- Pm-3m MgAg(110) grown on C2/m Ga<sub>4</sub>GeO<sub>8</sub>(20-1): ML-r2SCAN+rVV10 (remark: this method failed a lab check) interface separation energy 1.2 J/m^2
- Mg<sub>2</sub>NdP<sub>9</sub>Sn<sub>2</sub> [Cmce, orthorhombic], P vacancy defect (v<sub>P</sub>): ML-DD-RSH-CAM (remark: further charges may be stable; 4f levels left out) (+/0) charge transition level above the VBM 0.9 eV
- AsBiSn<sub>4</sub>Zn<sub>4</sub> [P-3m1, trigonal]: ML-PBEsol compression modulus 55 GPa
- Nb<sub>5</sub>Ru<sub>4</sub>V [C2/m, monoclinic]: ML-r2SCAN shear modulus 87 GPa
- carbon bisulfide (CS<sub>2</sub>) [C2/c, monoclinic]: ML-DD-r2SCANH predicted E<sub>gap</sub> 3.8 eV
- Mo<sub>3</sub>Si<sub>2</sub>W<sub>3</sub>Zr<sub>4</sub> [P-6m2, hexagonal]: ML-r2SCAN compression modulus 194 GPa
- a-Ga–Si–Ti–Al–O (19.9 at.% Ga, 11.8 at.% Si, 4.1 at.% Ti, 1.1 at.% Al and 63.2 at.% O): ML-r2SCAN+rVV10 (remark: a learned potential made the glass) Young modulus 85 GPa
- Co(0001) coating on C-ended MoC(0001): ML-r2SCAN+rVV10 (remark: this method failed a lab check) work of interfacial separation per unit area 5.9 J/m^2
- AlAuGa<sub>7</sub>MnZn [R-3, rhombohedral], (12-32) face: ML-r2SCAN surface energy γ 0.8 J/m^2
- a-Si<sub>25.9</sub>B<sub>4.1</sub>Sn<sub>4.1</sub>O<sub>66</sub>: ML-r2SCAN (remark: a learned potential made the glass) static dielectric constant 4.5
- Fm-3m NaBr(100)/Pm-3m CsBr(110) heterojunction: ML-r2SCAN+rVV10 with HSE06 band edges barrier height for holes going from NaBr to CsBr -0.2 eV
- FeLa2S5 [C2/c]: ML-r2SCAN compression modulus 65 GPa